Sb2O5 (space group Pmmn), S on O's site by ML-DD-RSH-CAM (remark: further charges may be stable) -> transition level above valence band (+1/0) 2.35 eV
triclinic Ag6Mo10O33 (space group P-1, No. 2), Ni_O by ML-HSE06 hybrid DFT (remark: further charges may be stable) -> transition level above valence band (+1/0) 1.96 eV
B1 KH, K_i by ML-HSE06 hybrid DFT (remark: further charges may be stable) -> transition level above valence band (+1/0) 4.39 eV
rhombohedral ZnTiO3 (space group R-3, No. 148), Nb_Ti by ML-r2SCAN with HSE06 band edges (remark: further charges may be stable) -> transition level above valence band (+1/0) 4.03 eV
monoclinic Na4CuAuAs2 (space group C2/m, No. 12), C_As by ML-HSE06 hybrid DFT (remark: further charges may be stable) -> transition level above valence band (+1/0) 0.16 eV
rhombohedral Cs2LiAs7 (space group R3m, No. 160), Vac_As by ML-HSE06 hybrid DFT (remark: further charges may be stable) -> transition level above valence band (+1/0) 0.71 eV
orthorhombic NiMnRuO4 (space group Imma, No. 74), Al_Mn by ML-HSE06 hybrid DFT (remark: further charges may be stable) -> transition level above valence band (+1/0) 1.51 eV
orthorhombic CuGaSe2 (space group Pna21, No. 33), Cu_i by ML-DD-RSH-CAM (remark: further charges may be stable) -> transition level above valence band (+1/0) 2.06 eV
cubic SrS (space group Fm-3m, No. 225), Ho_Sr by ML-HSE06 hybrid DFT (remark: further charges may be stable; 4f levels left out) -> transition level above valence band (+1/0) 3.46 eV
monoclinic BiScS3 (space group P21/m, No. 11), Zr_Sc by ML-HSE06 hybrid DFT (remark: further charges may be stable) -> transition level above valence band (+1/0) 1.74 eV
rhombohedral SrHfN2 (space group R-3m, No. 166), H_i by ML-DD-RSH-CAM (remark: further charges may be stable) -> transition level above valence band (+1/0) 1.27 eV
Sr2DyNbO6 (space group P21/c), La on Sr's site by ML-r2SCAN with HSE06 band edges (remark: further charges may be stable; 4f levels left out) -> transition level above valence band (+1/0) 4.35 eV
RhGeTe (space group Pbca), Rh vacancy by ML-HSE06 hybrid DFT (remark: further charges may be stable) -> transition level above valence band (+1/0) 0.35 eV
AlAsS4 (space group I-4), S on As's site by ML-HSE06 hybrid DFT (remark: further charges may be stable) -> transition level above valence band (+1/0) 1.30 eV
Au3TaTe4 (space group P-43m), Ta on Au's site by ML-DD-RSH-CAM (remark: further charges may be stable) -> transition level above valence band (+1/0) 0.68 eV
beta-WO3 (space group Pbcn, No. 60), H_i by ML-r2SCAN with HSE06 band edges (remark: further charges may be stable) -> transition level above valence band (+1/0) 2.90 eV
hexagonal Tb3CuSiSe7 (space group P63, No. 173), Zr_Tb by ML-r2SCAN with HSE06 band edges (remark: further charges may be stable; 4f levels left out) -> transition level above valence band (+1/0) 1.65 eV
orthorhombic ordered SrSn0.5Ge0.5N2 (space group Pmn21, No. 31), Ga_Ge by ML-HSE06 hybrid DFT (remark: further charges may be stable) -> transition level above valence band (+1/0) 0.31 eV
CdZnTe2 (space group P-4m2), interstitial Te by ML-HSE06 hybrid DFT (remark: further charges may be stable) -> transition level above valence band (+1/0) 0.26 eV
hexagonal K6Na3GaSb4 (space group P63/mmc, No. 194), Se_Sb by ML-DD-RSH-CAM (remark: further charges may be stable) -> transition level above valence band (+1/0) 1.50 eV
triclinic Ca2SnTiSi2O10 (space group P-1, No. 2), In_Sn by ML-r2SCAN with HSE06 band edges (remark: further charges may be stable) -> transition level above valence band (+1/0) 0.86 eV
monoclinic In4Al2O9 (space group P21/c, No. 14), C_O by ML-HSE06 hybrid DFT (remark: further charges may be stable) -> transition level above valence band (+1/0) 2.79 eV
orthorhombic Zn3ZrS5 (space group Pmma, No. 51), H_i by ML-HSE06 hybrid DFT (remark: further charges may be stable) -> transition level above valence band (+1/0) 1.61 eV
monoclinic ZnMo2O7 (space group P21, No. 4), Li_i by ML-r2SCAN with HSE06 band edges (remark: further charges may be stable) -> transition level above valence band (+1/0) 3.79 eV
LiBeN (space group P21/c), Al on Be's site by ML-HSE06 hybrid DFT (remark: further charges may be stable) -> transition level above valence band (+1/0) 2.97 eV
tetragonal AgAl2AsSe2 (space group I-4m2, No. 119), Sr_Ag by ML-r2SCAN+rVV10 with HSE06 band edges (remark: further charges may be stable) -> transition level above valence band (+1/0) 1.90 eV
monoclinic SrCuScSe3 (space group P21/m, No. 11), La_Sr by ML-HSE06 hybrid DFT (remark: further charges may be stable) -> transition level above valence band (+1/0) 1.28 eV
tetragonal ordered HfNiSn0.5Ge0.5 (space group P-4m2, No. 115), H_i by ML-r2SCAN with HSE06 band edges (remark: further charges may be stable) -> transition level above valence band (+1/0) 0.49 eV
RbBS3 (space group P21/c), As on S's site by ML-r2SCAN with HSE06 band edges (remark: further charges may be stable) -> transition level above valence band (+1/0) 0.84 eV
orthorhombic NaCd2GaS4 (space group Pmn21, No. 31), Cd_Na by ML-HSE06 hybrid DFT (remark: further charges may be stable) -> transition level above valence band (+1/0) 2.84 eV
cubic PbSe (space group Fm-3m, No. 225), Tl_Pb by ML-HSE06 hybrid DFT (remark: further charges may be stable) -> transition level above valence band (+1/0) 0.04 eV
hexagonal LaTa3W3MoS14 (space group P63/m, No. 176), W_La by ML-HSE06 hybrid DFT (remark: further charges may be stable) -> transition level above valence band (+1/0) 0.52 eV